* NiTbSb (space group F-43m), (110) facet: ML-r2SCAN+rVV10 specific surface energy 1.5 J/m^2
* NiRb2O2 (space group C2/m), (20-1) facet: ML-r2SCAN specific surface energy 0.2 J/m^2
* ordered LaNi2Sn0.5Ge1.5 (space group P-4m2), (100) facet: ML-r2SCAN specific surface energy 1.2 J/m^2
* Yb3Sc4Cr2Si10Ni3 (space group Amm2), (100) surface: ML-PBEsol specific surface energy 1.6 J/m^2
* Sr2Cd3Ag6Sn5Se13S3 (space group Cm), (001) surface: ML-r2SCAN specific surface energy 0.3 J/m^2
* Zn3Ta4 (space group P6/mmm), (21-31) facet: ML-r2SCAN specific surface energy 2.5 J/m^2
* FeSc6Te2 (space group P-62m), (10-11) facet: ML-r2SCAN specific surface energy 1.0 J/m^2
* Pt6RuFe (space group C2/m), (311) facet: ML-r2SCAN specific surface energy 1.9 J/m^2
* In3P2O (space group Immm), (101) surface: ML-PBEsol specific surface energy 0.4 J/m^2
* Pd2Li (space group Fd-3m), (100) facet: ML-r2SCAN specific surface energy 1.3 J/m^2
* hafnium nitride (space group P63/mmc), (20-21) facet: ML-PBEsol specific surface energy 2.3 J/m^2
* Ti3Zn2 (space group P4/mbm), (311) surface: ML-r2SCAN specific surface energy 1.9 J/m^2
* HgGe2Bi2 (space group P-3m1), (0001) facet: ML-r2SCAN+rVV10 specific surface energy 0.3 J/m^2
* PtCoAl2 (space group Cmme), (110) surface: ML-r2SCAN+rVV10 specific surface energy 2.1 J/m^2
* Pt2MnBa (space group C2/m), (001) facet: ML-r2SCAN specific surface energy 0.7 J/m^2
* RuCd2Cl6 (space group P321), (10-12) facet: ML-r2SCAN+rVV10 specific surface energy 0.4 J/m^2